{"compound": "triclinic Ba13Pt2", "space_group": "P-1, triclinic", "method": "ML-DFT-r2SCAN", "ρλ [×10⁻¹⁶ Ω m²]": 65}